Estimates, from a fitted model

For each compound: ML-estimated fundamental band gap [eV]; ML-estimated incompressibility [GPa]; ML-estimated Debye characteristic temperature [K]; ML-estimated mean atomic volume [Å³]; ML-estimated low-frequency dielectric constant
LiGeB$_{6}$: 2.3 141 945 9.2 12
RbLaTe$_{2}$O$_{6}$: 3.7 35.8 240 18.2 12
Ba$_{3}$Mg$_{0.95}$Zn$_{0.05}$Sb$_{2}$Se$_{9}$: 1.4 34.6 193 30 18
Bi$_{0.21}$BAs$_{0.79}$ (F-43m): 1.4 133 529 14.8 11
Te$_{3}$Ga$_{2}$Si: 1.1 26.8 183 29 14
SrNb$_{2}$P$_{2}$O$_{11}$ (R-3m): 3.4 62 452 13.5 27
Rb$_{2}$SrGeS$_{4}$ (I-42m): 3.7 25.3 211 28 9
KPt$_{0.1}$Ge$_{0.9}$Br$_{3}$: 2.2 12.4 144 34 12
Ag$_{7}$SbS$_{6}$: 1.1 41.9 158 21 16
TaRhSi0.08Ge0.92 (F-43m): 1.4 192 337 16.8 24
NaSi$_{0.06}$Ge$_{2.94}$P$_{3}$: 2.0 33.0 286 23 14
Na$_{0.96}$K$_{0.04}$InTe$_{2}$ (I4/mcm): 1.6 21.1 155 31 19
In0.91As1.09Te0.15: 0.59 54 223 27 17
Cu$_{2}$CdGeS$_{0.61}$Se$_{3.39}$: 1.4 66 237 22 12
Ca$_{3}$Co$_{2}$N$_{4}$: 0.69 86 418 14.9 15
BiI0.7Br0.3: 0.16 19.0 105 37 26
YbCe$_{0.94}$B$_{0.06}$S$_{3}$: 1.4 79 275 23 19
Tl$_{2}$Te$_{2.8}$O$_{0.2}$: 0.55 22.0 111 33 40
Ce0.73Lu0.27VO4: 2.0 126 400 14.2 12
CsSmSiSe$_{4}$: 2.7 21.7 166 31 11
TeSiAs$_{2}$: 0.8 38.3 214 24 18
KO12P3S2: 6.2 22.9 337 13.9 6.5
Sr$_{2}$SiTe$_{2}$Se$_{2}$: 1.9 34.3 188 31 12
Bi0.27Te3Sb1.73: 0.20 38.2 166 32 190
La$_{3}$AsSe$_{5}$Br$_{2}$: 2.0 41.6 206 28 15
BiCdIO$_{2}$: 2.6 45.3 183 21 23
ScTa$_{2}$N$_{0.8}$Br$_{0.2}$O$_{5}$: 2.9 189 428 12.2 33
PbOV$_{0.012}$P$_{0.068}$: 2.3 35.0 176 19.6 31
CuScSnSe$_{4}$: 0.66 57 228 24 19
CsGdHgO3: 3.6 60 201 19.6 12
NaPSr: 1.7 41.7 332 26 15
Er2Ti5O13: 3.3 166 533 11.4 27